Machine-learning estimates, not calculations

germanium-I, vanadium interstitial defect neighboring substitutional bismuth | estimated HSE06 hybrid DFT (remark: shallow levels aren't counted) | (1+/0) CTL above the VBM: 0.59 eV
Y2O3, diffusing P interstitials in the +3 charge state, bixbyite | estimated r2SCAN | rate-limiting migration barrier: 1.85 eV
4H-SiC, nearest-neighbor pair of substitutional Ti on the Si sublattice and F in place of one Si atom | surrogate HSE06 | association energy for F_Si(+2) + Ti_Si(0) → F_Si–Ti_Si(+2): 0.54 eV
MgO [Fm-3m], vacancy-assisted P on O sites (with V_O) in the +3 charge state, rock-salt | ML-estimated r2SCAN | migration enthalpy: 2.49 eV
bixbyite In2O3, empty In lattice site immediately neighbouring S occupying one O site | ML-estimated HSE06 | binding energy, neutral complex from neutral partners: 3.33 eV
theta-Al2O3, nearest-neighbour pair of the C interstitial and a vacancy on the O sublattice | surrogate HSE06 | binding energy (positive if they attract) (v_O(0) + C_i(-1) → v_O–C_i(-1)): 1.91 eV
wurtzite BeO, nearest-neighbour pair of W at a site normally held by Be and Fe occupying one Be site | surrogate HSE06 | binding energy of the 0 complex: 0.93 eV
alpha-quartz SiO2 [P3221], one Mg atom in place of a host Si atom with Cd substituting for Si as its nearest neighbour | estimated HSE06 | energy released by the reaction Cd_Si(-2) + Mg_Si(-2) → Cd_Si–Mg_Si(-4): -2.59 eV
ferroelectric orthorhombic HfO2, first-neighbour pair formed by Al substituting for Hf and a single Hf vacancy | surrogate HSE06 | binding energy (positive if they attract) (Fermi level at the conduction band's bottom): -0.02 eV
silicon, Ag substituting for Si immediately neighbouring the Te-on-Si substitution | surrogate HSE06 | binding energy (attraction positive) for Ag_Si(-1) + Te_Si(+1) → Ag_Si–Te_Si(0): 2.06 eV
zincite (ZnO), nearest-neighbor pair of silicon on the oxygen site and sodium replacing a zinc atom | ML-predicted HSE06 (remark: shallow levels aren't counted) | +1/0 charge-state transition energy above the VBM: 1.66 eV
monoclinic Ga2O3, substitutional Mo on the Ga site next to a single W atom replacing Ga | estimated HSE06 (remark: shallow levels aren't counted) | transition level above valence band (+4/+3): 1.56 eV